# A fitted model's guesses

## RuYLa₂Sr (I4mm)
ML-DFT-r2SCAN results
formation energy from the elements: -0.12 eV per atom